ML-r²SCAN+rVV10 predicts that BaAu2BiSb (P21/m) has a λ_dip (reflectance) of 625 nm.

ML-r2SCAN gives Y2CuGa2Pt (P-6m2) a λ_dip (reflectance) of 424 nm.

ML-r2SCAN gives AuCuRhMg3Y3 (No. 174) a λ_dip (reflectance) of 520 nm.

ML-r2SCAN gives ZnPdIrSi2 (No. 119) a λ_dip (reflectance) of 472 nm.

ML-r2SCAN gives AgSc2Se (No. 63) a λ_dip (reflectance) of 432 nm.

ML-r2SCAN gives Rh6RuCoAl8 (No. 10) a λ_dip (reflectance) of 520 nm.

ML-r2SCAN gives AuY6S2Se3 (No. 12) a λ_dip (reflectance) of 406 nm.

ML-r2SCAN gives Ba4AlGe12Pd3 (No. 99) a λ_dip (reflectance) of 530 nm.

ML-r2SCAN gives TaMgSb (No. 71) a λ_dip (reflectance) of 550 nm.

ML-r²SCAN+rVV10 gives InSnSbS (R3m) a λ_dip (reflectance) of 482 nm.

ML-r²SCAN+rVV10 predicts that CrSn3Se8 (No. 166) has a λ_dip (reflectance) of 589 nm.

ML-r2SCAN gives AuV2C (No. 166) a λ_dip (reflectance) of 525 nm.

ML-r2SCAN gives Al2Cu2Mg (No. 127) a λ_dip (reflectance) of 664 nm.

ML-r²SCAN+rVV10 gives Sn2GaZnGe12As4 (No. 156) a λ_dip (reflectance) of 555 nm.

ML-r2SCAN predicts that Sn3GaCa4 (No. 25) has a λ_dip (reflectance) of 561 nm.

ML-r2SCAN predicts that Pt6RhMg (No. 123) has a λ_dip (reflectance) of 507 nm.

ML-r2SCAN predicts that Au7In8Zn7Sc6 (No. 129) has a λ_dip (reflectance) of 458 nm.

ML-r²SCAN+rVV10 predicts that Ge5Te4As5Se4I2 (No. 166) has a λ_dip (reflectance) of 493 nm.

ML-r2SCAN predicts that Al11Si4NiBi7 (No. 67) has a λ_dip (reflectance) of 509 nm.

ML-r2SCAN predicts that Ga2Cr2Ca (No. 139) has a λ_dip (reflectance) of 498 nm.

ML-r2SCAN gives Cu4Ba2Ge3Sb (No. 115) a λ_dip (reflectance) of 520 nm.

ML-r2SCAN gives Mg5Hf4Ca (No. 123) a λ_dip (reflectance) of 509 nm.

ML-r2SCAN gives Pd2SrB (No. 63) a λ_dip (reflectance) of 466 nm.

ML-r²SCAN+rVV10 gives V3S4 (No. 164) a λ_dip (reflectance) of 542 nm.

ML-r2SCAN predicts that CoY2Si (No. 26) has a λ_dip (reflectance) of 491 nm.

ML-r2SCAN gives Re4Ta3Zr (No. 123) a λ_dip (reflectance) of 489 nm.

ML-r2SCAN gives ZrRh4Al8 (I4/mmm) a λ_dip (reflectance) of 433 nm.

ML-r2SCAN gives AlZnInPd (No. 99) a λ_dip (reflectance) of 567 nm.

ML-r2SCAN gives AlNi3Ti4Y2 (No. 115) a λ_dip (reflectance) of 496 nm.

ML-r2SCAN gives Na16La3Zr8Pd (P-4m2) a λ_dip (reflectance) of 485 nm.

ML-r2SCAN predicts that Zr3TiPt6Rh6 (P4/mmm) has a λ_dip (reflectance) of 571 nm.

ML-r2SCAN gives ZnAlPtTi (No. 99) a λ_dip (reflectance) of 441 nm.